A fitted model's guesses for real and hypothetical materials.

When Ga5Fe7As19 (R3, no. 146) is calculated with ML-DD-r2SCANH with spin-orbit coupling, the estimated VBM–CBM gap is 0.6 eV.

When PdCoLa2O6 (R-3, no. 148) is calculated with ML-evGW0, the estimated VBM–CBM gap is 1.5 eV.

When ScNd3O6 (I4/mmm, no. 139) is calculated with ML-hybrid DFT (HSE06) (remark: 4f levels left out), the estimated VBM–CBM gap is 4.4 eV.

When CrYbF6 (R-3, no. 148) is calculated with ML-hybrid DFT (HSE06), the estimated VBM–CBM gap is 4.4 eV.

When B18H6Cu3O12 (P21/c) is calculated with ML-hybrid DFT (HSE06), the estimated VBM–CBM gap is 2.8 eV.

We ran ML-hybrid DFT (HSE06) on ordered BaMg3CdTe2.5Se2.5 (Cm, no. 8) and found that its estimated VBM–CBM gap is 2.5 eV.

When Ti2Sm3NaSb2O14 (P2/c, no. 13) is calculated with ML-hybrid DFT (HSE06) (remark: 4f levels left out), the estimated VBM–CBM gap is 4.4 eV.

When MgNiSrF6 (P-31c) is calculated with ML-hybrid DFT (HSE06), the estimated VBM–CBM gap is 6.7 eV.

When ZnNa2PSe4 (I-4, no. 82) is calculated with ML-DD-r2SCANH with spin-orbit coupling, the estimated VBM–CBM gap is 2.9 eV.

We ran an ML model of an optimally tuned hybrid with spin-orbit coupling on CdCa2S3 (Cc, no. 9) and found that its estimated VBM–CBM gap is 4.5 eV.

When PO2I (Ama2, no. 40) is calculated with ML-G0W0 with spin-orbit coupling, the estimated VBM–CBM gap is 5.4 eV.

When BaZnV2O7 (P-1) is calculated with ML-hybrid DFT (HSE06), the estimated VBM–CBM gap is 4.5 eV.

When PbMnKBrCl6 (R3, no. 146) is calculated with ML-hybrid DFT (HSE06), the estimated VBM–CBM gap is 3.1 eV.

When ZnAu2Pd3 (Cmmm, no. 65) is calculated with ML-hybrid DFT (HSE06), the estimated VBM–CBM gap is 0.0 eV.

When AlPdFrF6 (Pnma, no. 62) is calculated with ML-hybrid DFT (HSE06), the estimated VBM–CBM gap is 3.8 eV.

We ran ML-DD-r2SCANH with spin-orbit coupling on HgLi2GeC2 (I-42d, no. 122) and found that its estimated VBM–CBM gap is 1.4 eV.

When Ba2UV10Ni2S23 (Pmmm) is calculated with ML-hybrid DFT (HSE06), the estimated VBM–CBM gap is 0.8 eV.

When Mg3B3N5 (P21/c, no. 14) is calculated with ML-hybrid DFT (HSE06), the estimated VBM–CBM gap is 3.8 eV.

When Li6Zn13O16 (P-43n) is calculated with ML-DD-r2SCANH with spin-orbit coupling, the estimated VBM–CBM gap is 4.2 eV.

When Ag4Bi3GeTe8 (R-3m) is calculated with ML-hybrid DFT (HSE06), the estimated VBM–CBM gap is 0.0 eV.

We ran ML-hybrid DFT (HSE06) on HfSe (Pnma, no. 62) and found that its estimated VBM–CBM gap is 0.0 eV.

When MgSb2Te4 (P-3m1, no. 164) is calculated with ML-HSEsol, the estimated VBM–CBM gap is 0.7 eV.

We ran ML-DD-r2SCANH with spin-orbit coupling on MgZn2Te3 (Cc) and found that its estimated VBM–CBM gap is 2.7 eV.

When YRb5O4 (Pbca, no. 61) is calculated with ML-hybrid DFT (HSE06), the estimated VBM–CBM gap is 3.1 eV.